* orthorhombic ZrZn₂Ge₂ in Cmcm, no. 63: ML-r2SCAN+rVV10 density of states at the Fermi level 0.267 per eV per atom
* Zr2Cu4As5 in I4/mmm: ML-r2SCAN meta-GGA density of states at the Fermi level 0.247 per eV per atom
* orthorhombic Ba₈Na₃RuO₇ in Cmc2₁, no. 36: ML-r2SCAN meta-GGA density of states at the Fermi level 0.164 per eV per atom
* orthorhombic RuAl₄Te₂ in Pnma, no. 62: ML-r2SCAN meta-GGA density of states at the Fermi level 0.187 per eV per atom
* orthorhombic TiIn₂Ge in Cmmm, no. 65: ML-r2SCAN meta-GGA density of states at the Fermi level 0.479 per eV per atom
* tetragonal Sc₂TiNi₃ in P4/mmm, no. 123: ML-r2SCAN meta-GGA density of states at the Fermi level 0.78 per eV per atom
* cubic LuAuSn in F4̄3m, no. 216: ML-r2SCAN meta-GGA density of states at the Fermi level 0.0479 per eV per atom
* monoclinic La₂WSi in P2₁/m, no. 11: ML-r2SCAN meta-GGA density of states at the Fermi level 0.67 per eV per atom
* tetragonal MnNb₁₄Al₃VRh₃ in I4/mmm, no. 139: ML-r2SCAN meta-GGA density of states at the Fermi level 0.75 per eV per atom
* hexagonal La₂Hf₄InN₄ in P6₃/mmc, no. 194: ML-r2SCAN meta-GGA density of states at the Fermi level 0.373 per eV per atom
* tetragonal Cr₄MnPt₅ in P4/mmm, no. 123: ML-r2SCAN meta-GGA density of states at the Fermi level 0.584 per eV per atom
* tetragonal MnPt₆Ti in P4/mmm, no. 123: ML-r2SCAN meta-GGA density of states at the Fermi level 0.69 per eV per atom
* Cu6Ge2TeS3 in C2/m: ML-r2SCAN meta-GGA density of states at the Fermi level 0.246 per eV per atom
* tetragonal Mn₃Pd₂Cu in P4/mmm, no. 123: ML-r2SCAN meta-GGA density of states at the Fermi level 0.278 per eV per atom
* monoclinic RuSn₃Ge in C2/m, no. 12: ML-r2SCAN meta-GGA density of states at the Fermi level 0.366 per eV per atom
* cubic NiMgAl₂ in Fm3̄m, no. 225: ML-r2SCAN meta-GGA density of states at the Fermi level 0.277 per eV per atom